# Neural-network predictions for known or invented materials

| compound | symmetry | system | functional | remark | result |
|---|---|---|---|---|---|
| ReWTi₂ (110) | Fm-3m | - | ML-r2SCAN | - | vacuum work function 4.65 eV |
| GaIrMg₂ | P6₃/mmc | Mg–Ir antisite pair, charge: 0 | ML-r2SCAN | - | energy cost of swapping two nearby atoms 1.84 eV |
| MgAl2O4 | Fd-3m | Ti on O's site, in the growth that favours it most | ML-r²SCAN with HSE06 band edges | further charges may be stable | defect formation energy with E_F halfway between the VBM and CBM 3.96 eV |
| amorphous Co74B17Nb5Fe4 | - | - | ML-r2SCAN | a learned potential made the glass | energy of formation ΔE_f 0.03 eV atom⁻¹ |
| PbTlPt (112) | P4/nmm | - | an ML model of the study of adsorption in HSE06 (starting from r²SCAN's structures) | - | CO adsorption energy (HSE06) -1.11 eV |
| amorphous Si₀.₄₃Al₀.₄Ca₀.₁₇O₁.₁₈₅N₀.₂₉₆ | - | - | ML-r²SCAN+rVV10 | a learned potential made the glass | energy of formation ΔE_f -2.74 eV atom⁻¹ |
| Tl(0001) on BaO-ended BaSnO3(001) (cubic perovskite structure) | - | - | ML-r²SCAN+rVV10 with HSE06 band edges | - | electron barrier height -0.14 eV |
| Fe₂BaCsCl₈ | C2/m | - | ML-HSE06 | - | predicted band gap E_g 0.00 eV |
| ZrMn15Ga6As7 | P2/m | - | ML-r2SCAN | - | predicted band gap E_g 0.00 eV |
| NdCsTe₂ | P6₃/mmc | - | ML-r2SCAN | - | κ_L (avg., isotopically pure, 300 K, r2SCAN-BTE) 1.78 W/m·K |
| MgS2 | Pnma | S migration by the vacancy mechanism, charge: -2, path: the easiest | ML-HSE06 on a learned potential's paths | - | barrier height for migration 0.84 eV |
| crystalline ZrMn–a-Al₂O₃ interface, interfacial oxygen 4.5 nm⁻² | - | - | ML-r2SCAN | a learned potential made the glass; this method failed a lab check | eWF 3.61 eV |
| film of MgIn on GaSb(001) | - | - | ML-r²SCAN with HSE06 band edges | this method failed a lab check | electron barrier height 0.25 eV |
| ScRhAl2 | Cmcm | - | ML-r2SCAN | - | resistivity ρ at 300 K 26.1 μΩ·cm |
| KZnF₃(100) with a NaCl(110) overlayer | - | - | ML-r²SCAN+rVV10 | this method failed a lab check | work of separation 0.69 J/m^2 |
| amorphous Si₀.₆₇Mg₀.₃₃O₁.₀₁₇N₀.₄₃₆ | - | - | ML-r²SCAN+rVV10 | a learned potential made the glass | elastic modulus 127 GPa |